Calculated results with some random noise added

With approximate hybrid DFT (HSE06), we obtain for the In-vacancy pair (InCd–VTe) in sphalerite-type cadmium telluride a binding energy (EF at midgap, > 0 is attractive) of 0.33 eV.

Calculations on Hf migration by the interstitial mechanism in SnO [P4/nmm] (tetragonal, charge +2) with approximate DFT (r2SCAN) (remark: r2SCAN's barrier changed by +0.37 eV from the smaller supercell to the larger, so it may not be converged in the cell's size; In r2SCAN a form with the displaced host atom further from the guest, or the host further rearranged, lies up to 0.5 eV below the lowest compact form) yield a migration barrier within the (0 0 1) plane of 1.76 eV.